Predictions of a model fitted to DFT for possibly hypothetical materials

[ML-r2SCAN] TaB on β-Ga2O3(010): interfacial energy = 2.15 J/m2
[ML-r2SCAN] CrB on Si(111), with Er segregation: interfacial energy = 0.99 J/m2
[ML-r2SCAN] Ir on AlGaN2(10-10): interfacial energy = 2.66 J/m2
[ML-r2SCAN] NbIr on InAlAs2(110): interfacial energy = 0.95 J/m2
[ML-r2SCAN] YIn3 on Cd2SeTe(001): interfacial energy = -0.39 J/m2
[ML-r2SCAN] PdBi2 on GaP(001): interfacial energy = 0.83 J/m2
[ML-r2SCAN] FePt on InAlP2(001): interfacial energy = 0.88 J/m2
[ML-r2SCAN] Nb3Pt on 3C-SiC(001): interfacial energy = 1.86 J/m2
[ML-r2SCAN] TaPt3 on Si(001): interfacial energy = 0.21 J/m2
[ML-r2SCAN] ScB2 on InP(001): interfacial energy = 0.69 J/m2
[ML-r2SCAN] Hf2Cu on diamond(001): interfacial energy = 2.62 J/m2
[ML-r2SCAN] Y2Au on AlN(0001): interfacial energy = 1.19 J/m2
[ML-r2SCAN] Ti2N on AlP(001): interfacial energy = 1.07 J/m2
[ML-r2SCAN] NbPd3 on CdS(000-1): interfacial energy = 0.69 J/m2
[ML-r2SCAN] Sr5Si3 on ZnSe(110): interfacial energy = -1.61 J/m2
[ML-r2SCAN] LaZn on GaAs(110): interfacial energy = -1.73 J/m2